Estimated by a model fitted to DFT

ML-estimated HSE06 run on wurtzite GaN, C on Ga's site next to Sb on Ga's site (remark: shallow levels aren't counted) finished: ε(+3/+2) above the valence band maximum = 2.2 eV